Approximate values from a learned model for materials that may not exist (not first-principles results).

Hf3TiO8 (space group I-42m) | ML-r2SCAN | effective mass of a hole (m*_h) 2.18 m0
Pb17BiTi6O36 (lead bismuth titanium oxide) (space group Pm) | ML-r2SCAN | effective mass of a hole (m*_h) 6.1 m0